Approximate values from a learned model for real and hypothetical materials (not calculations)

| compound | symmetry | method | result |
|---|---|---|---|
| AlRh₂Ir₈ | #12 | ML-DFT-r2SCAN | minimum plasma energy ħω_p 3.41 eV |
| Pd₈NiAl₂ | #12 | ML-DFT-r2SCAN | spin polarization of the current 35 % |
| Lu₉Al₅Te₂₁ | #146 | ML-DFT-HSE06 | crystal density 6.30 g/cm³ |
| Mo3W2S9O6 | Pnma | ML-r2SCAN+rVV10 | T_D 257 K |